{"formula": "SrAl2As2", "sg": "R-3m", "xc": "ML-r2SCAN and r2SCAN+rVV10", "normal-incidence reflectance below the band gap": 0.267}
{"formula": "Fr3LaNb2O8", "sg": "P-3m1", "xc": "ML-DFT (r2SCAN)", "normal-incidence reflectance below the band gap": 0.082}
{"formula": "Ti3Fe11CuO20", "sg": "I-43m", "xc": "ML-r2SCAN+U and HSE06", "normal-incidence reflectance below the band gap": 0.179}
{"formula": "Sr3As10Pb2F60", "sg": "Fm-3m", "xc": "ML-r2SCAN and r2SCAN+rVV10", "normal-incidence reflectance below the band gap": 0.0290}
{"formula": "V2S9", "sg": "C2/c", "xc": "ML-r2SCAN+rVV10 and PBEsol+U", "normal-incidence reflectance below the band gap": 0.205}
{"formula": "Sm3AuO6", "sg": "P-1", "xc": "ML-hybrid DFT (HSE06)", "normal-incidence reflectance below the band gap": 0.125}
{"formula": "BaCu3O4", "sg": "Pm-3n", "xc": "ML-hybrid DFT (HSE06)", "normal-incidence reflectance below the band gap": 0.172}
{"formula": "Sr5Gd2O8", "sg": "I4/mmm", "xc": "ML-DFT (r2SCAN)", "normal-incidence reflectance below the band gap": 0.097}
{"formula": "Sr2Nd2MgAl4O12", "sg": "Cm", "xc": "ML-hybrid DFT (HSE06)", "normal-incidence reflectance below the band gap": 0.090}
{"formula": "ν-EuBO3", "xc": "ML-hybrid DFT (HSE06)", "normal-incidence reflectance below the band gap": 0.090}
{"formula": "AlOF", "sg": "Pmmn", "xc": "ML-r2SCAN and r2SCAN+rVV10", "normal-incidence reflectance below the band gap": 0.0476}
{"formula": "Sr7Ti2Nb4O21", "sg": "P42/nbc", "xc": "ML-hybrid DFT (HSE06)", "normal-incidence reflectance below the band gap": 0.133}
{"formula": "Na3Y(CO3)3", "sg": "Ama2", "xc": "ML-DFT (r2SCAN)", "normal-incidence reflectance below the band gap": 0.0512}
{"formula": "Sr6La2P4PbO20", "sg": "Ama2", "xc": "ML-hybrid DFT (HSE06)", "normal-incidence reflectance below the band gap": 0.077}
{"formula": "MgSeO3", "sg": "P21/m", "xc": "ML-DFT (r2SCAN)", "normal-incidence reflectance below the band gap": 0.078}
{"formula": "CaBe3O4", "sg": "P-62c", "xc": "ML-hybrid DFT (HSE06)", "normal-incidence reflectance below the band gap": 0.069}
{"formula": "Ag2O3", "sg": "Fdd2", "xc": "ML-DFT (r2SCAN)", "normal-incidence reflectance below the band gap": 0.311}
{"formula": "BeAs2", "sg": "P41212", "xc": "ML-DFT (r2SCAN)", "normal-incidence reflectance below the band gap": 0.279}
{"formula": "SnSi15S32", "sg": "I-4", "xc": "ML-hybrid DFT (HSE06)", "normal-incidence reflectance below the band gap": 0.131}
{"formula": "Sr2CdGeS5", "sg": "Cmc21", "xc": "ML-hybrid DFT (HSE06)", "normal-incidence reflectance below the band gap": 0.154}
{"formula": "Ti2HfO6", "sg": "Fmmm", "xc": "ML-hybrid DFT (HSE06)", "normal-incidence reflectance below the band gap": 0.144}
{"formula": "Ba2Ni(BO3)2", "sg": "C2/m", "xc": "ML-DFT (r2SCAN)", "normal-incidence reflectance below the band gap": 0.092}
{"formula": "NiMnO3", "sg": "R-3", "xc": "ML-hybrid DFT (HSE06)", "normal-incidence reflectance below the band gap": 0.193}
{"formula": "Lu3Cd4Sb9Se19O3", "sg": "Cc", "xc": "ML-DFT (r2SCAN)", "normal-incidence reflectance below the band gap": 0.281}
{"formula": "SrCaZr2N4", "sg": "Pnma", "xc": "ML-hybrid DFT (HSE06)", "normal-incidence reflectance below the band gap": 0.194}
{"formula": "W2SF8", "sg": "P1", "xc": "ML-r2SCAN+U+rVV10 and HSE06", "normal-incidence reflectance below the band gap": 0.0644}
{"formula": "Li2Hf4Be3N8", "sg": "Cmc21", "xc": "ML-hybrid DFT (HSE06)", "normal-incidence reflectance below the band gap": 0.187}
{"formula": "Zr(AsO4)F", "sg": "C2/m", "xc": "ML-hybrid DFT (HSE06)", "normal-incidence reflectance below the band gap": 0.080}
{"formula": "RbMg4As3", "sg": "Pmna", "xc": "ML-DFT (r2SCAN)", "normal-incidence reflectance below the band gap": 0.199}
{"formula": "NaSr3CoO6", "sg": "R-3c", "xc": "ML-r2SCAN and HSE06", "normal-incidence reflectance below the band gap": 0.138}
{"formula": "RaMn2F6", "sg": "P-31m", "xc": "ML-hybrid DFT (HSE06)", "normal-incidence reflectance below the band gap": 0.0361}
{"formula": "Rb3Lu(AsO4)2", "sg": "P-3m1", "xc": "ML-DFT (r2SCAN)", "normal-incidence reflectance below the band gap": 0.0641}